- AlGaCuAgAs12Se4 (space group P1), T = 300 K: ML-r2SCAN+rVV10 frequency below which heat is carried (50%) 29 cm-1
- TiP4O12 (space group P212121), T = 300 K: ML-r²SCAN frequency below which heat is carried (50%) 68 cm-1
- K2CuGaS3 (space group C2/m), T = 300 K: ML-r2SCAN+rVV10 frequency below which heat is carried (50%) 38 cm-1
- K3Na3Zn3As4O16 (space group P-1), T = 300 K: ML-r²SCAN frequency below which heat is carried (50%) 36 cm-1